# Predictions of a model fitted to DFT for possibly hypothetical materials (not first-principles results)

Task: estimate the ML-r²SCAN result for a (110)-oriented cubic beryllium sulfide surface (F-43m, no. 216).
Answer: ionization potential 6.73 eV

Task: estimate the ML-r2SCAN+rVV10 result for monoclinic K<sub>2</sub>SrP<sub>2</sub>O<sub>6</sub> (C2/m, no. 12).
Answer: ΔH<sub>f</sub> -2.67 eV/atom